Neural-network predictions for materials that may not exist:

[ML-DFT (r2SCAN)] IrPtSi [P4/nmm]: rms electron group velocity at EF = 6.66 ×10⁵ m/s
[ML-DFT (r2SCAN)] Cu3Zn2Al [Cmmm]: rms electron group velocity at EF = 13.0 ×10⁵ m/s
[ML-DFT (r2SCAN)] Zn2CuGa10 [I4/mmm]: rms electron group velocity at EF = 11.9 ×10⁵ m/s
[ML-DFT (r2SCAN)] Sr2Au3O [P63/mmc]: rms electron group velocity at EF = 5.61 ×10⁵ m/s
[ML-DFT (r2SCAN)] MnGa5CoSi5Pd8 [P4/mmm]: rms electron group velocity at EF = 6.13 ×10⁵ m/s
[ML-DFT (r2SCAN)] La5Pd2Al [I4/mcm]: rms electron group velocity at EF = 2.36 ×10⁵ m/s
[ML-DFT (r2SCAN)] Ta9Co3Cu2Rh4 [I4_1/amd]: rms electron group velocity at EF = 2.31 ×10⁵ m/s
[ML-DFT (r2SCAN)] YPdGa [P-62m]: rms electron group velocity at EF = 4.14 ×10⁵ m/s
[ML-DFT (r2SCAN)] Sr2NiPd3Ge4 [P-4m2]: rms electron group velocity at EF = 6.03 ×10⁵ m/s
[ML-DFT (r2SCAN)] Ca2ZnAu [P2/m]: rms electron group velocity at EF = 5.65 ×10⁵ m/s
[ML-r2SCAN+rVV10] La2Au3ZnNb4 [P-4m2]: rms electron group velocity at EF = 3.47 ×10⁵ m/s
[ML-DFT (r2SCAN)] Ca3RhAl3Si2 [P-62m]: rms electron group velocity at EF = 3.68 ×10⁵ m/s
[ML-DFT (r2SCAN)] Zr12Sb2Te3AuC6 [I4mm]: rms electron group velocity at EF = 3.65 ×10⁵ m/s
[ML-DFT (r2SCAN)] Sr2ZnAl3 [Pmm2]: rms electron group velocity at EF = 6.16 ×10⁵ m/s
[ML-DFT (r2SCAN)] AgIrRuGa [I-4m2]: rms electron group velocity at EF = 4.58 ×10⁵ m/s
[ML-DFT (r2SCAN)] In2Ga4Co14Ge2Rh7 [P4mm]: rms electron group velocity at EF = 4.01 ×10⁵ m/s